In place of calculations or measurements, all entries below give a machine-learned model's estimate of what the named method would yield. Some random noise has been added.

The predicted dopant segregation energy (best interface site relative to the semiconductor interior, negative if the interface is preferred) for an extra Al atom between lattice sites at the TaV2 (relaxed from COD 1527465)/Si(110) interface (remark: an idealized interface), using estimated r2SCAN, is -3.2 eV.
[estimated r2SCAN] The segregation energy (final minus initial energy as the dopant leaves the semiconductor interior for the best interface site) for one Nb atom in an interstitial position at the Sr (fcc)/SiGe(001) interface (remark: an idealized interface) is -0.98 eV.
For the Be_Si substitutional defect placed at the PtGe2 (CaCl2 type)-on-Si(001) interface (remark: an idealized interface), the estimated r2SCAN interface segregation energy is -1.8 eV.
The table lists the estimated r2SCAN bulk-to-interface segregation energy for substitutional Te on the Si site at the interface between ScCo and Si(110) (remark: an idealized interface) as -2.15 eV.
Density functional theory with estimated r2SCAN puts the segregation energy per atom (most stable interface position minus a position inside the semiconductor) for an interface between TiNi2Ga (relaxed from COD 1522461) and Ge(110) containing an interstitial Na atom (remark: an idealized interface) at about -0.40 eV.
The estimated r2SCAN number for the segregation energy (negative when the best interface site is more stable than a site inside the semiconductor) of the Zr3In/Si(001) interface with S occupying one Si site (remark: an idealized interface) is about -3.0 eV.
For an interstitial F atom at the IrGe/Si(111) interface (remark: an idealized interface), we find the estimated r2SCAN bulk-to-interface transfer energy (dopant energy at the best interface site minus that in the semiconductor) to be -1.4 eV.
